# Learned estimates of DFT results for known or invented materials (not first-principles results)

ML-r²SCAN predicts that SrLuTiBi4H [P-3] has a ΔH_f of -0.59 eV per atom. ML-r²SCAN gives a neutral O vacancy in SrTi4(VO4)6 [R-3] (O-rich) a ΔE_f of 4.01 eV. ML-r²SCAN predicts that orthorhombic Li₁₂Ta₃Ge₃N₁₃ [Ibam, no. 72] has an electron effective mass m* of 1.05 m_e. ML-r2SCAN with HSE06 band edges predicts that a Co dopant on an In site (Co_In) in monoclinic In₂Ti₂O₇ [C2/m, no. 12] (remark: further charges may be stable) has a trap level E_t − E_v (0/1+) of 1.28 eV. ML-r2SCAN+rVV10 predicts that bilayer ThTe2 (remark: this method failed a lab check) has a work of separation W_sep of 0.255 J/m^2. ML-r²SCAN predicts that monoclinic Sc₇V₈O₂₄ [Cm, no. 8] has a compression modulus of 192 GPa. ML-HSE06 + spin-orbit coupling gives AlAs0.5625Sb0.4375/GaAs on GaAs(001) (remark: this method failed a lab check) a conduction band offset (GaAs relative to AlAs₀.₅₆₂₅Sb₀.₄₃₇₅) of -0.02 eV. ML-r²SCAN predicts that the (202̄1) surface plane of hexagonal FeCeN₂ [P6₃/mmc, no. 194] has a workfunction of 3.11 eV.